# A fitted model's guesses for possibly hypothetical materials

Compound & Symmetry & Theory & Remark & Predicted band gap with spin-orbit coupling [eV] \\
\hline
TaNb3Rh4 & P4/mmm & ML-r²SCAN & - & 0.00 \\
Ga2 Ni1 Sm1 & Cmmm, no. 65 & ML-r²SCAN & 4f levels left out & 0.00 \\